Estimates for ideal, clean interfaces

| Formula | Functional | Remark | Work of separation [J/m2] |
|---|---|---|---|
| CoPt(101) on top of RbCaF3(110) | ML-predicted r²SCAN+rVV10 | this method failed a lab check: work of separation | 0.7 |
| Fm-3m Pd(111) on I-42d CuPN2(110) | ML-predicted r²SCAN+rVV10 | this method failed a lab check: work of separation | 2.4 |